Predictions of a model fitted to DFT (not calculations):

ML-r²SCAN predicts that Ir12Zr3Sb2 [C222, no. 21] has a N(EF) of 0.54 per eV per atom.